compound & symmetry & case & method & remark & result \\
\hline
ZrO2 & Pbca & F on O's site & ML-r2SCAN with HSE06 band edges & further charges may be stable & transition level above valence band (0/-1) 5.18 eV \\
Ga$_3$AgY$_4$ & P$\bar{1}$ & - & ML-r²SCAN & - & energy of formation -0.61 eV per atom \\
Ni$_3$S$_2$ (01$\bar{1}$2) [R32]/LaAlO$_3$ (110) [Pm$\bar{3}$m] & - & - & ML-r2SCAN+rVV10 & this method failed a lab check & work of separation 1.19 J/m² \\
Zr$_4$P$_3$Te & P$\bar{6}$m2 & - & ML-r²SCAN & - & shear modulus 76 GPa \\
β-AlIn$_x$Ga$_{1-x}$O$_3$ (x = 0.25)/β-(Al$_x$Ga$_{1-x}$)$_2$O$_3$ (x = 0.75), coherently strained to (001)-oriented β-Al$_{1.25}$Ga$_{0.75}$O$_3$ & - & - & an ML model of a dielectric-dependent hybrid + SOC & this method failed a lab check & electron barrier from the first layer into the second 0.90 eV \\
FeIr4Zn2Ge & P4/mmm & (001) surface & ML-r²SCAN & - & work function 4.45 eV \\
SiGe (100) contacted by Mo$_3$Si & - & - & ML-r²SCAN & - & interface energy 1.48 J/m² \\
Nb (110)–1L-HfS$_2$ interface & - & - & ML-r2SCAN+rVV10 with HSE06 band edges & this method failed a lab check & electron barrier 0.44 eV \\
P42/mnm V8N(100) on P-4m2 InGaAs2(100) [zincblende (110)], fit 2 & - & - & ML-r2SCAN+rVV10 with HSE06 band edges & this method failed a lab check & electron barrier -0.11 eV \\
CdZnTe$_2$ (110) contacted by ZrC & - & - & ML-r²SCAN & - & interface energy 0.71 J/m² \\
FeSbO$_3$ & Cmc2$_1$ & - & ML-r2SCAN and HSE06 & - & static permittivity 19.2 \\
Mn6Cu2Hg3O16 & P-1 & - & ML-r2SCAN+U & without LO-TO splitting & top optical phonon 686 cm⁻¹ \\
Al$_{0.5}$Si$_{0.45}$Sr$_{0.05}$O$_{1.7}$ glass & - & - & ML-r2SCAN with HSE06's shift & a learned potential made the glass; this method failed a lab check & predicted Tauc gap 6.28 eV \\
TiCu$_2$O$_3$ & Pmmn & - & ML-r2SCAN+U+rVV10 & - & shear modulus 25.9 GPa \\
WNa$_2$InF$_8$ & R3m & - & ML-HSE06 & - & predicted band gap 1.91 eV \\
Pb(111) on CaTiO3(100) (orthorhombic perovskite structure) & - & - & ML-r2SCAN+rVV10 with HSE06 band edges & - & electron barrier 0.23 eV \\
RbLuS$_2$ (10$\bar{1}$4) [R$\bar{3}$m]/CaI$_2$ (0001) [P$\bar{3}$m1] & - & - & ML-r2SCAN+rVV10 & this method failed a lab check & work of separation 0.24 J/m² \\
Pt$_3$Sn (111)/Ta-terminated tungsten carbide-type TaN (0001) & - & - & ML-r2SCAN+rVV10 & this method failed a lab check & work of separation 5.20 J/m² \\
gamma-LiBO$_2$ & - & point defect $\mathrm{Be_{B}}$, under the most favorable growth conditions for the defect & ML-r2SCAN with HSE06 band edges & further charges may be stable & formation energy with Fermi level in mid gap -1.09 eV \\
amorphous Al57Pt43 oxide & - & - & ML-r2SCAN+rVV10 & a learned potential made the glass & formation energy -2.38 eV/atom \\
crystalline PtSc/HfO$_2$ gate stack & - & - & ML-r²SCAN & a learned potential made the glass; this method failed a lab check & effective work function 3.64 eV \\
NaTb6In2C7 & Fm-3m & (100) surface & ML-r2SCAN+rVV10 & - & surface energy 0.99 J/m² \\
PdCoO$_2$ (01$\bar{1}$2) [R$\bar{3}$m]/NiSi (001) [Pnma], lattice match 4 & - & - & ML-r2SCAN+rVV10 & this method failed a lab check & work of separation 2.52 J/m² \\
Ba3Sr2Ca2Hg4 & P-3m1 & - & ML-r²SCAN & - & predicted band gap 0.00 eV \\